According to ML-r2SCAN, intermetallic BaSn₂Bi (space group Cm) has a Drude plasma energy ħΩ_p of 3.22 eV. At the ML-r2SCAN level, holmium cobalt copper boride (HoCo₂CuB₂) (space group Cmmm) shows a Drude plasma energy ħΩ_p of 3.61 eV. At the ML-r2SCAN level, lanthanum nickel nitride (La₂NiN) (space group Cmcm) shows a Drude plasma energy ħΩ_p of 3.48 eV. At the ML-r2SCAN+rVV10 level, Ge5 Sb4 Se6 V3 (space group P4/mmm) shows a Drude plasma energy ħΩ_p of 2.21 eV.